Rough figures, taken from calculations and perturbed at random.

Method: approximate PBE0; property: binding energy of the complex (C$_{\mathrm{O}}^{2+}$ + Sn$_{\mathrm{Hf}}^{0}$ ⇌ (C$_{\mathrm{O}}$-Sn$_{\mathrm{Hf}}$)$^{2+}$, positive = bound); structure: the C$_{\mathrm{O}}$–Sn$_{\mathrm{Hf}}$ center in monoclinic hafnia (P2$_{1}$/c); value: about 1.29 eV.
At the approximate r2SCAN+rVV10 level, the work of separation W$_{sep}$ for Aea2 Si$_{2}$CN$_{4}$(100) on P$\bar{3}$1m Li$_{2}$ZrF$_{6}$(10$\bar{1}$0) is 1.5 J m⁻².
The approximate HSE06 number for the energy change on moving the impurity from bulk germanium to the interface of substitutional Te on Ge or Si sites at the Si$_{0.5}$Ge$_{0.5}$/Ge(001) interface (1.55×10¹⁴/cm²) (remark: the alloy is an ordered stand-in) is -0.2 eV.
Question: For the AlSb/InAs$_{1-x}$Sb$_{x}$ (x = 0.3125) heterojunction on a (001) AlSb substrate (remark: a layer has next to no gap), what is the electron barrier from the first layer into the second layer in approximate HSE06+SOC? Answer: -1.3 eV.
Density functional theory with approximate r2SCAN puts the binding energy of the complex (Mg$_{\mathrm{Zn}}^{0}$ + F$_{\mathrm{i}}^{-}$ ⇌ (Mg$_{\mathrm{Zn}}$-F$_{\mathrm{i}}$)$^{-}$, positive = bound) for the Mg$_{\mathrm{Zn}}$–F$_{\mathrm{i}}$ center in IGZO (InGaZnO$_{4}$) (P2/m, ordered alloy structure) (remark: Mg_Zn–F_i can rearrange into a lower defect; F_i can rearrange into a lower defect) at 0.16 eV.
With the approximate r2SCAN functional, the maximum E$_{saddle}$ among steps that move the dopant for vacancy-mediated hafnium diffusion on the tin sublattice in rutile tin dioxide (charge state -4) (remark: r2SCAN's barrier changed by -0.36 eV from the smaller supercell to the larger, so it may not be converged in the cell's size) works out to about 2.7 eV.
Applied to I-4 InPS4(100) on P63mc InN(11-20), approximate r2SCAN+rVV10 gives the work of separation W$_{sep}$ as about 1.0 J m⁻².
Turning to the Li$_{\mathrm{Zn}}$–H$_{\mathrm{i}}$ center in zinc selenide (ZnSe), the approximate r2SCAN metastable transition level ε(−/2−) measured from the VBM amounts to 1.07 eV.
The short answer is that the approximate r2SCAN lowest energy found at a separation of 3.65 Å relative to the nearest-neighbor pair (charge state 0) for the F$_{\mathrm{O}}$–Mg$_{\mathrm{Ga}}$ center in β-gallium(III) oxide (C2/m) is about 0.3 eV.
For the interface segregation energy with respect to a bulk-like site in InP for N in place of As or P at the interface of In0.5Ga0.5As on InP(001) (1.43×10¹⁴ per cm²), the approximate HSE06 value is 0.0 eV.
Approximate dielectric-dependent hybrid+SOC hole barrier from the first layer into the second layer for BiScO3/PbTiO3 on PbTiO3(001): -0.1 eV.
The entry for Sb replacing As at the interface between Al$_{0.5}$Ga$_{0.5}$As and the GaAs(001) substrate (1.56×10¹⁴/cm²) records the approximate r2SCAN dopant energy when replacing arsenic in the seventh atomic layer on the GaAs side, referenced to the principal interface site as -0.03 eV.
Applied to the As$_{\mathrm{Ge}}$–Si$_{\mathrm{Ge}}$ center in tetragonal germania, approximate r2SCAN gives the lowest energy found at a separation of 4.41 Å relative to the nearest-neighbor pair (charge state +1) as about 0.00 eV.
